Approximate values from a learned model for real and hypothetical materials.

formula & symmetry & theory & me* [m₀] \\
\hline
orthorhombic Ca3P3O10Br & P2_12_12_1, no. 19 & ML-r2SCAN & 0.5 \\
barytocalcite Ba0.5Ca0.5CO3 & - & ML-r2SCAN & 1.9 \\
monoclinic FrNS2O4F2 & P2_1/c, no. 14 & ML-r2SCAN & 0.6 \\
KLi3SiO4 & I4/m & ML-r2SCAN & 0.5 \\